Machine-learning estimates, not calculations

We ran ML-HSE06 on a single Si vacancy and a single H interstitial on neighbouring sites in α-quartz SiO2 (remark: shallow levels aren't counted) and found that its transition level above valence band (-2/-3) is 5.36 eV.

When interstitial Be next to interstitial Be in wurtzite GaN is calculated with estimated HSE06 (remark: shallow levels aren't counted), the ε(+2/+1) − E_V is 3.04 eV.